According to ML-DFT (r2SCAN), a neutral N vacancy in AlHf₃N₅ (P3̄1m, no. 162) (N-rich) has a formation energy of 3.21 eV. At the ML-r²SCAN+U level, a neutral O vacancy in Ni5SnO4(RhO3)2 (Pnma) (O-rich) shows a formation energy of 3.39 eV. According to ML-DFT (r2SCAN), a neutral Au vacancy in AuZr2O2 (I4/mmm) (Au-rich) has a formation energy of 1.33 eV. According to ML-r²SCAN+U, a neutral O vacancy in MoOF3 (Imm2) (O-rich) has a formation energy of 3.80 eV. At the ML-DFT (r2SCAN) level, a neutral Ca vacancy in CaNp₂O₆ (P4₂/mnm, no. 136) (Ca-rich) shows a formation energy of 8.12 eV. At the ML-DFT (r2SCAN) level, a neutral O vacancy in HoTmO3 (Ibca) (O-rich) shows a formation energy of 7.12 eV. According to ML-r²SCAN+rVV10, a neutral O vacancy in KCdP3O9 (P-6c2) (O-rich) has a formation energy of 4.01 eV. According to ML-DFT (r2SCAN), a neutral Sn vacancy in NiSn2 (I4/mcm) (Sn-rich) has a formation energy of 0.53 eV.